Estimates, from a fitted model

Columns: ML-estimated bandgap [eV]; ML-estimated energy of formation [eV/atom]
Ag1.6Cu0.4HgSiS4: 1.95 -0.44
P-3m1 Tm4Sn0.74Ge0.26Te7: 0.70 -1.3
Ag2ZnSnO4: 2.03 -1.2
ZrSnTe4 (No. 36): 0.43 -0.65
Eu2Al2Ag4Te7: 1.55 -0.78
GdSc2BiO6 (No. 62): 3.39 -3.2
SrCe1.6Pr0.4ZnO5: 3.40 -3.2
Cd0.79Be0.21Se: 2.17 -0.72
RbGeScS4: 2.58 -1.4
Ag2.1Au0.9CoC6N6: 3.76 0.40
Ga0.59In0.41P: 2.03 -0.45
ZnS4N: 2.69 -0.09
Eu0.59CoCa1.41O4: 1.43 -2.6
Sn2.85Ni0.15PO5F: 3.36 -1.9
Bi2GeSe4: 0.43 -0.34
Ba0.46Sr0.54SnO3: 3.72 -2.6